C₁₆H₁₃BN₂ [P2₁], (001) surface | ML-r²SCAN+rVV10 | surface formation energy 0.08 J m⁻²
Ag₁₆BiB₁₅O₃₂ [P1] | ML-r2SCAN | bulk modulus B 53 GPa
PbMn(SeO₄)₂ [P4₃2₁2] | ML-r²SCAN+U | electron effective mass 1.04 mₑ
GaP [P63mc], V on Ga's site | ML-DD-RSH-CAM (remark: further charges may be stable) | (-/0) defect level above the top of the valence band 1.56 eV
Sr₅Mo₂N₇ [P-1], C substituting for N (C_N) | ML-HSE06 (remark: further charges may be stable) | (-/0) defect level above the top of the valence band 0.91 eV
Rb₂Ag₂PaTe₄ [C2/m], (010) surface | ML-r²SCAN+rVV10 | surface formation energy 0.47 J m⁻²
Sb(0001)/scheelite-type SrMoO₄(112) | ML-r²SCAN+rVV10 with HSE06 band edges | n-type Schottky barrier height 1.27 eV
In0.1875Al0.125Ga0.6875As/AlAs0.75Sb0.25 on GaSb(110) | ML-HSE06 with spin–orbit coupling (remark: this method failed a lab check) | VBM of In₀.₁₈₇₅Al₀.₁₂₅Ga₀.₆₈₇₅As relative to AlAs₀.₇₅Sb₀.₂₅ 0.20 eV
YScZr₂ [Amm2], (001) surface | ML-r2SCAN | surface formation energy 1.18 J m⁻²
Al0.875Ga0.125P/AlAs0.375P0.625 on AlP(110) | ML-HSE06 with spin–orbit coupling (remark: this method failed a lab check) | CBM of AlAs₀.₃₇₅P₀.₆₂₅ relative to Al₀.₈₇₅Ga₀.₁₂₅P -0.08 eV
CaScRh₂La₄ [Cm] | ML-r2SCAN | plasma frequency ω_p 2.00 eV
TiGeO₄ [Cmmm], Al substituting for Ti (Al_Ti) | ML-HSE06 (remark: further charges may be stable) | (0/+) defect level above the top of the valence band 0.01 eV
NiSi₂ contact on 6H-SiC(0001) | ML-r2SCAN | interfacial energy 1.57 J m⁻²
ZrMgOx glass (Zr:Mg = 68:32) | ML-r²SCAN+rVV10 (remark: a learned potential made the glass) | mass density 4.91 g/cm³
Ir(111)/matlockite-type LaOBr(001) | ML-r²SCAN+rVV10 (remark: this method failed a lab check) | separation work 0.44 J m⁻²
C₁₆H₁₂AgIBr₂O₄S [P-1] | ML-r²SCAN+rVV10 | electron effective mass 6.0 mₑ